# Properties predicted by machine learning for possibly hypothetical materials

trigonal SnTl<sub>2</sub>Sb<sub>2</sub>S<sub>6</sub> (P-3, no. 147) / ML-r2SCAN+rVV10 and r2SCAN / hole polaron binding 47 meV
orthorhombic Ga<sub>5</sub>NiSc<sub>6</sub> (Cmmm, no. 65) / ML-r2SCAN meta-GGA / width of hyperbolic range 0.00 eV